In place of calculations or measurements, all entries below give a machine-learned model's estimate of what the named method would yield. Some random noise has been added.

For the Ca(111)/TaN-ended ε-Fe2N-type Ta2N(-12-11) interface with 9.8e14 N atoms per square centimetre (remark: not checked against measurements), the relaxed adhesion energy (work per area to split the interface, minimized over which surface keeps the impurity) expected from ML-estimated r2SCAN is 2.7 J/m².
The ML-estimated r2SCAN number for the relaxed separation work (lower of the values for leaving the impurity on the film or on the substrate) of In(101) bonded to TaN(110) (rock salt structure) with Mn at 4.6 atoms per nm² in between (remark: not checked against measurements) is 2.4 J/m².
In the case of the Pd(001)/CaO(001) (rock salt structure) stack with 10.5 atoms of B per square nanometre between the layers (remark: this method failed a lab check: a work of adhesion's change between two substrates), the work of separation after relaxation from ML-estimated r2SCAN+rVV10 is 2.33 J/m².
Entry for the Na(110)/SrF2(111) (fluorite structure) interface with 7.0e14 atoms/cm² of B (remark: not checked against measurements): ML-estimated r2SCAN relaxed separation work = 0.2 J/m2.
Checked the ML-estimated r2SCAN relaxed separation energy per unit area for TiN(001) in contact with molybdenum disilicide-type WSi2(001) across an interface containing H at a coverage of 1/3 ML (remark: not checked against measurements) and got about 0.8 J/m².
According to ML-estimated r2SCAN+rVV10, the relaxed separation work (lower of the values for leaving the impurity on the film or on the substrate) for an interface holding Cl at 5.9 atoms per nm² between Ta(110) and bixbyite-type Sc2O3(110) (remark: this method failed a lab check: a work of adhesion's change between two substrates) equals 0.6 J/m².
Using ML-estimated r2SCAN, we find that the relaxed separation energy per unit area for the W(110)/B-ended aluminium diboride-type HfB2(0001) boundary decorated with 0.42 ML of S (remark: not checked against measurements) is 0.1 J/m2.
Density functional theory with ML-estimated r2SCAN puts the relaxed separation energy per unit area for a film of Ni(111) on N-ended ε-Fe2N-type Ta2N(11-21) with F at 10.8 atoms per nm² at the interface (remark: not checked against measurements) at 0.5 J/m2.
Evaluating the work of separation after relaxation for the Pd(111)/Al-ended LiAlO2(101) (γ-LiAlO2 structure) interface with 0.15 ML of S (remark: not checked against measurements) with ML-estimated r2SCAN gives 0.7 J/m².
